Machine-learning estimates, not calculations

Ni3Sn4(20-1) (C2/m)/platinum(100) (Fm-3m) stack
functional: ML-predicted r²SCAN+rVV10
work of separation W_sep: 3.6 J/m^2

magnesium(10-10) (P63/mmc)/HoTl(111) (Pm-3m) stack
functional: ML-predicted r²SCAN+rVV10
work of separation W_sep: 1.6 J/m^2

YAg(111) (Pm-3m)/tungsten(111) (Im-3m) stack
functional: ML-predicted r²SCAN+rVV10
work of separation W_sep: 3.3 J/m^2

iridium oxide (110) (P42/mnm)/chromium sulfide bromide (001) (Pmmn) stack
functional: ML-predicted r²SCAN+rVV10
remark: this method failed a lab check: work of separation
work of separation W_sep: 0.3 J/m^2

potassium(110)/V-terminated SrVO3(001) (cubic perovskite structure)
functional: ML-predicted r²SCAN+rVV10
remark: this method has passed no lab check, and failed one on pairs that react
work of separation W_sep: 1.2 J/m^2

P6/mmm AlB2(10-12) on P63/mcm Zr5Al3C(10-10)
functional: ML-predicted r²SCAN+rVV10
work of separation W_sep: 3.3 J/m^2

calcium oxide (100) (Fm-3m)/Ba2BiSbO6(10-14) (R-3) stack
functional: ML-predicted r²SCAN+rVV10
work of separation W_sep: 0.9 J/m^2

P4/mcc TaTe4(100) on I-42d AgInS2(110)
functional: ML-predicted r²SCAN+rVV10
remark: this method failed a lab check: work of separation
work of separation W_sep: 0.4 J/m^2